Estimates, from a fitted model

Columns: ML-estimated heat conductivity [W/(m K)]; ML-estimated melting temperature [kelvin]
triclinic Na7In3O8 (P-1, #2) is 3.76 1339
Al3Cl7 (Pna21) is 1.65 375
B0.52Ga0.6Co0.98Sb0.9 is 16.0 1171
CuLa1.14Sn0.86S4 is 0.97 1261
MgTiSe3 is 1.22 1312
Ca2MnAs2 is 2.81 1622
Ge2CrHO6 is 4.54 1444
CsTi is 3.92 696
RbSe2Br5 is 0.62 492
Ho2SiF2 is 2.79 1826
In3Se3As is 1.50 1169
Sc2Ag8GeS9 is 0.365 1195
cubic Zn2Ge (Fm-3m, #225) is 25.8 795
Eu3Si2Sb4 is 1.71 1269
ScLuO3 (R-3c) is 4.11 2470
Ga2Se4Sr is 1.43 1290